TaCr4C4 [I4/m] by ML-r2SCAN → electrical resistivity at 300 K 65 μΩ cm